Estimates, from a fitted model

# ML-estimated bulk modulus B [GPa]; ML-estimated energy of formation [eV atom⁻¹]; ML-estimated thermal conductivity [W/(m K)]; ML-estimated Young modulus [GPa]
GaLiMgSb2 39.3, -0.41, 3.06, 51
Cs2H3O5P 22.7, -1.9, 0.77, 24
CeH2N2 64, -0.9, 8.7, 100
SnO0.3N1.7 180, -0.07, 17.2, 240
Ni0.2Co0.8CO3 122, -1.5, 4.09, 140
Ge3La2Ru6 151, -0.46, 5.9, 150
Ba2TiS6 36.6, -1.6, 1.03, 49
ZrC0.882Ta0.098 204, -1.0, 25.4, 360